amorphous Si0.91B0.09O1.4N0.37 by ML-r²SCAN (remark: a learned potential made the glass) -> low-frequency dielectric constant 4.50
amorphous (Al2O3)0.481(BaO)0.519 by ML-r²SCAN (remark: a learned potential made the glass) -> low-frequency dielectric constant 10.8
amorphous SnO2–Ga2O3–In2O3 (61.1 mol% SnO2, 25 mol% Ga2O3, 13.9 mol% In2O3) by ML-r²SCAN (remark: a learned potential made the glass) -> low-frequency dielectric constant 14.0
amorphous (Sc2O3)0.786(MgO)0.214 by ML-r²SCAN (remark: a learned potential made the glass) -> low-frequency dielectric constant 19.2
amorphous (B2O3)0.709(TiO2)0.291 by ML-r²SCAN (remark: a learned potential made the glass) -> low-frequency dielectric constant 5.23
amorphous La2O3–Y2O3 (97 mol% La2O3, 3 mol% Y2O3) by ML-r²SCAN (remark: a learned potential made the glass) -> low-frequency dielectric constant 26.2
amorphous (ZrO2)0.734(Y2O3)0.266 by ML-r²SCAN (remark: a learned potential made the glass) -> low-frequency dielectric constant 21.9
amorphous Hf74Si17Al9 oxide by ML-r²SCAN (remark: a learned potential made the glass) -> low-frequency dielectric constant 14.8
ZrO<sub>2</sub>–WO<sub>3</sub> glass (96 mol% ZrO<sub>2</sub>, 4 mol% WO<sub>3</sub>) by ML-r²SCAN (remark: a learned potential made the glass) -> low-frequency dielectric constant 23.8
amorphous As12B14Te29Se45 (at.%) by ML-r²SCAN (remark: a learned potential made the glass) -> low-frequency dielectric constant 14.8
amorphous Te45Al29Ta26 oxide by ML-r²SCAN (remark: a learned potential made the glass) -> low-frequency dielectric constant 14.7
amorphous (TiO2)0.71(In2O3)0.161(Ga2O3)0.129 by ML-r²SCAN (remark: a learned potential made the glass) -> low-frequency dielectric constant 21.5
amorphous Zr$_{20.4}$Bi$_{7.6}$Ti$_{6.6}$O$_{65.4}$ by ML-r²SCAN (remark: a learned potential made the glass) -> low-frequency dielectric constant 25.6
amorphous (HfO2)0.701(Nb2O5)0.299 by ML-r²SCAN (remark: a learned potential made the glass) -> low-frequency dielectric constant 20.2
amorphous La–Ga–O–N (40.9 at.% La, 1.7 at.% Ga, 44.2 at.% O and 13.2 at.% N) by ML-r²SCAN (remark: a learned potential made the glass) -> low-frequency dielectric constant 27.5
amorphous (HfO2)0.776(Sc2O3)0.093(SiO2)0.131 by ML-r²SCAN (remark: a learned potential made the glass) -> low-frequency dielectric constant 17.0